ML-r²SCAN with HSE06 band edges gives a carbon dopant on a sulfur site in Ag4 Ge2 Hg1 S7 [Cc, #9] (in the growth regime where the defect forms most readily) (remark: further charges may be stable) a defect formation energy with EF halfway between the VBM and CBM of 3.6 eV.
ML-r²SCAN+rVV10 gives Cs6 Nb2 Pt3 S4 Se13 [R3, #146] a rigidity modulus of 8 GPa.
ML-r²SCAN+rVV10 predicts that Ag1 Cd1 Ga1 Se3(40-1) [Cm, #8] has a surface energy σ of 0.5 J/m².
ML-RPBE predicts that C8H22N8NiO10(100) [P-1, #2] has an energy of hydrogen adsorption with the revised Perdew–Burke–Ernzerhof (RPBE) functional of 0.4 eV.